ML estimates for real and hypothetical materials.

NdCu2In (Fm-3m, No. 225) / ML-DFT (r2SCAN) / shear modulus: 33 GPa
Fm-3m CaF2(110) on F-43m NdPdBi(110) / ML-r2SCAN+rVV10 with HSE06 band edges (remark: 4f levels left out) / valence offset (film less substrate): -6.9 eV
LiSn2As3 (Cmc2_1, No. 36) / ML-r2SCAN+rVV10 / shear modulus: 21 GPa
FeTiO2 (P-1, No. 2) / ML-r2SCAN+U+rVV10 / energy of formation: -2.3 eV per atom
La2SiO5 (Pmc2_1, No. 26) / ML-DFT (r2SCAN) / shear modulus: 48 GPa
CuMg2GaS4 (I-42m, No. 121), Cu_Mg–Mg_Cu double antisite, charge: 0 / ML-DFT (r2SCAN) / energy to exchange two nearby atoms: 0.3 eV
Nb6CN (P-31c), (2-1-12) surface / ML-DFT (r2SCAN) / surface energy: 2.6 J/m²
La2Nb2Ca (I4/mmm, No. 139) / ML-DFT (r2SCAN) / resistivity at 300 K: 77 μΩ cm
LaYInBS6 (P2_1, No. 4) / ML-DFT (r2SCAN) / hole mass: 1.7 m_e
CaPd(IO3)4 (P1) / ML-DFT (r2SCAN) / bulk modulus: 28 GPa
monolayer GeSe on CoSi2(110) / ML-r2SCAN+rVV10 with HSE06 band edges (remark: this method failed a lab check) / electron barrier: 1.1 eV
Ge3O4 (Pbam, No. 55) / ML-DFT (r2SCAN) / mean lattice thermal conductivity with one isotope of each element at 300 K by the Boltzmann equation in r2SCAN: 11 W/(m K)